| Formula | Theory | Remark | Work of separation W_sep [J/m²] |
|---|---|---|---|
| bismuth selenide (0001) (R-3m)/GeAsSe (001) (Pnna) stack | ML-r²SCAN+rVV10 | this method failed a lab check | 0.3 |
| I41/a BaWO4(001) on Fm-3m GeTe(100) | ML-r²SCAN+rVV10 | this method failed a lab check | 0.4 |
| C2/m Nb2Se(001) on P6222 CrSi2(10-10) | ML-r²SCAN+rVV10 | this method failed a lab check | 2.1 |
| Fm-3m TiN(100) on Fm-3m CeO2(111) | ML-r²SCAN+rVV10 | this method failed a lab check | 1.7 |
| P-3m1 SiTe2(10-10) on Pnma GdScO3(100) | ML-r²SCAN+rVV10 | this method failed a lab check | 0.6 |
| rhodium (111) (Fm-3m)/NdGa2 (10-11) (P6/mmm) stack | ML-r²SCAN+rVV10 | this method failed a lab check | 3.7 |
| Ta3B2 (100) (P4/mbm)/cuprous oxide (110) (Pn-3m) stack | ML-r²SCAN+rVV10 | this method failed a lab check | 4.4 |
| Sr2Nb5O9 (001) (P4/mmm)/palladium diantimonide (100) (Pa-3) stack | ML-r²SCAN+rVV10 | this method failed a lab check | 1.1 |
| scandium fluoride (100) (Pm-3m)/silica (10-11) (P3_221) stack, lattice match 2 | ML-r²SCAN+rVV10 | this method failed a lab check | 2.3 |
| neodymium (0001) (P6_3/mmc)/copper zinc germanium selenide (001) (I-42m) stack | ML-r²SCAN+rVV10 | this method failed a lab check | 2.8 |
| zirconium dihydride (101) (I4/mmm)/barium titanate (210) (P4mm) stack | ML-r²SCAN+rVV10 | this method failed a lab check | 1.5 |
| scandium antimonide (100) (Fm-3m)/potassium hexachloroplatinate (111) (Fm-3m) stack | ML-r²SCAN+rVV10 | this method failed a lab check | 0.5 |
| SrPd2 (100) (Fd-3m)/NbBO4 (110) (I4_1/amd) stack | ML-r²SCAN+rVV10 | this method failed a lab check | 1.3 |
| YGe (010) (Cmcm)/Nb3B2 (100) (P4/mbm) stack | ML-r²SCAN+rVV10 | this method failed a lab check | 3.0 |
| titanium dioxide (112) (I4_1/amd)/NbPd3 (001) (I4/mmm) stack | ML-r²SCAN+rVV10 | this method failed a lab check | 2.5 |
| zinc pyrovanadate (111) (C2/m)/gallium phosphate (010) (C2/c) stack | ML-r²SCAN+rVV10 | this method failed a lab check | 1.2 |
| strontium pyrotantalate (010) (Cmcm)/molybdenum dioxide (100) (P2_1/c) stack, lattice match 4 | ML-r²SCAN+rVV10 | this method failed a lab check | 0.9 |
| zinc ferrite (100) (Fd-3m)/zinc orthostannate (001) (Imma) [spinel (100)] stack | ML-r²SCAN+rVV10 | this method failed a lab check | 2.0 |
| palladium monotelluride (10-10) (P6_3/mmc)/NbIr3 (111) (Pm-3m) stack | ML-r²SCAN+rVV10 | this method failed a lab check | 2.6 |
| pentavanadium trisilicide (110) (I4/mcm)/hafnium dihydride (101) (I4/mmm) stack | ML-r²SCAN+rVV10 | this method failed a lab check | 3.3 |
| Pnma Ni2Si(001) on Pbca HfO2(001), fit 3 | ML-r²SCAN+rVV10 | this method failed a lab check | 1.6 |
| rubidium chloride (100) (Fm-3m)/Ba2PCl (10-14) (R-3m) stack | ML-r²SCAN+rVV10 | this method failed a lab check | 0.4 |
| indium monosulfide (101) (Pnnm)/barium tritelluride (001) (P-42_1m) stack, lattice match 3 | ML-r²SCAN+rVV10 | this method failed a lab check | 0.4 |
| Fm-3m Au(110) on R-3c AlF3(01-12) | ML-r²SCAN+rVV10 | this method failed a lab check | 0.3 |
| I4/mmm K2HgO2(001) on I-42d CuInSe2(110) | ML-r²SCAN+rVV10 | this method failed a lab check | 0.3 |
| Bi2Se3O10 (11-1) (C2/c)/silica (10-10) (P3_221) stack, lattice match 3 | ML-r²SCAN+rVV10 | this method failed a lab check | 1.9 |
| calcium fluoride (110) (Fm-3m)/germanium (100) (Fd-3m) stack | ML-r²SCAN+rVV10 | this method failed a lab check | 0.5 |
| CaSnF6 (01-12) (R-3)/InGa3N4 (010) (Cm) [wurtzite (11-20)] stack | ML-r²SCAN+rVV10 | this method failed a lab check | 1.3 |
| hafnium oxide (011) (Pbca)/copper gallium oxide (11-20) (P6_3/mmc) stack | ML-r²SCAN+rVV10 | this method failed a lab check | 1.9 |
| carbon (0001) (P6_3/mmc)/indium oxide (100) (Ia-3) stack | ML-r²SCAN+rVV10 | this method failed a lab check | 0.5 |
| tungsten disilicide (001) (I4/mmm)/Pd7Se2 (10-1) (P2_1/c) stack | ML-r²SCAN+rVV10 | this method failed a lab check | 3.6 |
| Fm-3m Au(100) on Fm-3m Cu(110), fit 4 | ML-r²SCAN+rVV10 | this method failed a lab check | 3.0 |